Learned estimates of DFT results for real and hypothetical materials (not calculations).

## Ba3Sr3P2F6 (C2), (11-2) surface, from the bulk band edges
ML-DFT-HSE06 results
ionization energy: 3.03 eV

## monoclinic C13H12O4 (P21), (201) surface plane, from the bulk band edges
ML-r²SCAN+rVV10 results
ionization energy: 5.65 eV

## cubic K4Ca(CN2)3 (Im-3m), (211) surface plane, from the bulk band edges
ML-DFT-r2SCAN results
ionization energy: 3.68 eV

## MgZrN2 (R-3m), (10-14) surface, from the bulk band edges
ML-DFT-HSE06 results
ionization energy: 4.69 eV